Machine-learning estimates, not calculations

wurtzite AlN (P63mc), single Co interstitial directly beside Ti substituting for Al by ML-predicted HSE06 (remark: shallow levels aren't counted) -> 0/-1 thermodynamic level (from VBM) 5.08 eV
Si2N2O (Cmc21), C atom occupying an O site next to a Hf_Si substitution by ML-predicted HSE06 (remark: shallow levels aren't counted) -> transition level above valence band (0/-1) 2.7 eV
monoclinic HfO2, 1NN complex of a single C atom replacing O with one Co atom in an interstitial position by ML-HSE06 (remark: shallow levels aren't counted) -> transition level above valence band (+6/+5) 1.85 eV
zinc-blende ZnS, C substituting for S adjacent to Li substituting for Zn by ML-estimated HSE06 (remark: shallow levels aren't counted) -> -1/-2 charge-state transition energy above the VBM 1.79 eV
quartz-type GeO2, Zn_Ge-Fe_i pair by ML-predicted HSE06 (remark: shallow levels aren't counted) -> thermodynamic +1/0 level above the valence band 1.61 eV
diamond, Al in place of one C atom paired with an extra, interstitial Cl atom by ML-predicted HSE06 (remark: shallow levels aren't counted) -> thermodynamic charge transition level (+1/0) from the valence band 0.53 eV
c-Si, Ag at a Si site paired with an O_i interstitial by ML-predicted HSE06 (remark: shallow levels aren't counted) -> location of ε(+1/0) above the valence band edge 0.3 eV
β-Ga2O3, P on the O sublattice next to Mo substituting for Ga by ML-HSE06 (remark: shallow levels aren't counted) -> transition level above valence band (0/-1) 3.74 eV
α-Al2O3 (R-3c), O vacancy next to Sn substituting for Al by estimated HSE06 (remark: shallow levels aren't counted) -> +3/+1 thermodynamic level (from VBM) 2.32 eV
wurtzite GaN (P63mc), 1NN complex of Y at a site normally held by Ga with the P-on-N substitution by estimated HSE06 (remark: shallow levels aren't counted) -> thermodynamic charge transition level (+1/0) from the valence band 0.42 eV
baddeleyite (ZrO2), nearest-neighbor pair of a F interstitial and a vacancy on the O site by ML-predicted HSE06 (remark: shallow levels aren't counted) -> thermodynamic charge transition level (+1/0) from the valence band 4.18 eV
HfZrO4 (Pc), F_O-F_i complex, an ordered alloy by ML-predicted HSE06 (remark: shallow levels aren't counted) -> transition level above valence band (0/-2) 5.25 eV
4H-SiC, pair made of an Al-for-Si substitution and an interstitial vanadium atom by estimated HSE06 (remark: shallow levels aren't counted) -> transition level above valence band (+2/+1) 1.06 eV
anatase TiO2, nearest-neighbour pair of N occupying one O site and interstitial Cu by surrogate HSE06 (remark: shallow levels aren't counted) -> location of ε(+6/+1) above the valence band edge 2 eV
bulk 2H-WS2, As on S's site next to a vacancy of W by estimated HSE06 (remark: shallow levels aren't counted) -> transition level above valence band (-2/-3) 1.46 eV
rock-salt MgO, substitutional Sr on the Mg site as a nearest neighbour of the Lu-on-Mg substitution by ML-predicted HSE06 (remark: shallow levels aren't counted) -> ε(0/-1) referenced to the valence band edge 6.37 eV
hexagonal La2O3, C substituting for La directly beside N substituting for O by surrogate HSE06 (remark: shallow levels aren't counted) -> ε(+5/+4) referenced to the valence band edge 1.55 eV
wurtzite ZnO, S-on-O substitution with the Sn-on-Zn substitution as its nearest neighbour by ML-HSE06 (remark: shallow levels aren't counted) -> position of the +1/0 level above the VBM 2.46 eV
zinc-blende AlAs, Hf_Al-P_Al complex by ML-predicted HSE06 (remark: shallow levels aren't counted) -> ε(+3/+2) above the valence band maximum 0.69 eV
diamond-cubic Ge (Fd-3m), nearest-neighbor pair of a Mn atom at an interstitial site and a Fe_i interstitial by ML-predicted HSE06 (remark: shallow levels aren't counted) -> position of the +1/0 level above the VBM 0.66 eV
rhombohedral LaAlO3, nearest-neighbor pair of a H interstitial and Sr substituting for Al by surrogate HSE06 (remark: shallow levels aren't counted) -> transition level above valence band (0/-2) 4.42 eV
HfSiO4 (I41/amd), Cu at a Si site paired with a Re atom occupying a Si site by ML-predicted HSE06 (remark: shallow levels aren't counted) -> -3/-4 thermodynamic level (from VBM) 6.4 eV
wurtzite BeO, Be on O's site next to Mo on Be's site by ML-estimated HSE06 (remark: shallow levels aren't counted) -> (+6/+5) level measured from the valence band maximum 1.07 eV
bulk hexagonal BN, Ca on B's site next to Nb on B's site by ML-estimated HSE06 (remark: shallow levels aren't counted) -> transition level above valence band (0/-1) 3.66 eV
α-quartz SiO2 (P3221), complex of Ga in place of one Si atom and a H interstitial by surrogate HSE06 (remark: shallow levels aren't counted) -> ε(0/-2) referenced to the valence band edge 6.44 eV
antiferrodistortive SrTiO3, La replacing a Ti atom next to a N interstitial by surrogate HSE06 (remark: shallow levels aren't counted) -> ε(+1/0) referenced to the valence band edge 1.44 eV
zinc-blende GaAs, nearest-neighbour pair of a single Si atom replacing Ga and F on the As sublattice by estimated HSE06 (remark: shallow levels aren't counted) -> thermodynamic +3/+1 level above the valence band 0.33 eV
rutile SnO2, single Zn atom replacing Sn with Mn substituting for Sn as its nearest neighbour by ML-estimated HSE06 (remark: shallow levels aren't counted) -> +2/+1 ionization level above the VBM 0.07 eV
β-Si3N4, Ge_Si-C_i pair by ML-predicted HSE06 (remark: shallow levels aren't counted) -> +2/+1 level relative to the VBM 1.02 eV
zinc-blende SiGe, extra, interstitial silicon atom beside a Pd_Si substitution, an ordered alloy by ML-HSE06 (remark: shallow levels aren't counted) -> position of the 0/-1 level above the VBM 0.95 eV